Values estimated by a neural network

At the ML-r²SCAN level, Sr10Lu3AuO16 (P-4, no. 81) shows a vibrational free energy F_vib at T = 100 K of 44.6 meV/atom.
According to ML-r²SCAN, full-Heusler Fe2VGe has a vibrational free energy F_vib at T = 100 K of 38.5 meV/atom.